Learned estimates of DFT results for materials that may not exist (not first-principles results):

We ran ML-r2SCAN+rVV10 on trigonal Y2H2I3Cl (P3m1) and found that its E_coh per atom is 4.0 eV atom⁻¹.
We ran ML-r2SCAN+U and HSE06 on SnMnO4 (I41md) and found that its piezoelectric coefficient d_33 maximized over crystal orientation is 1 pC/N.